At the ML-r2SCAN+U and HSE06 level, NiFeF4 in Cmmm shows a static permittivity of 5.8.

At the ML model of a dielectric-dependent hybrid with spin–orbit coupling level, the β-Al0.25Ga1.75O3/β-In0.5Ga1.5O3 heterojunction grown on β-AlIn0.25Ga0.75O3(−201) (remark: this method failed a lab check) shows a hole barrier from the first layer into the second of -0.4 eV.

At the ML-r2SCAN+rVV10 with HSE06 band edges level, I4/m Ga2Te5(101) on P63mc MgTe(10-10) shows a valence offset (film less substrate) of 0.4 eV.

At the ML-HSE06 with spin–orbit coupling level, the AlAs0.75P0.25/In0.125Al0.875As0.0625P0.9375 heterojunction grown on GaAs(001) (remark: this method failed a lab check) shows an electron barrier from the first layer into the second of -0.2 eV.

According to ML-r2SCAN with HSE06 band edges, the point defect N_Si in NiSi3P4 in Pmn21 (remark: further charges may be stable) has a transition level above valence band (0/-1) of 0.5 eV.

According to ML-r²SCAN, the InAs (110)/LaS interface has an interface energy of 0.4 J/m².

At the ML-r²SCAN level, ZnGa2SnN4 in Cmc21 shows a bulk modulus of 173 GPa.

At the ML-r²SCAN level, Ca2Ga3Al5 in Ibam shows an energy of formation of -0.3 eV per atom.